orthorhombic CdMgSe3Sr (Cmcm, No. 63), neutral selenium-site vacancy (VSe), Se-rich by ML-r2SCAN+rVV10 → formation energy 2.58 eV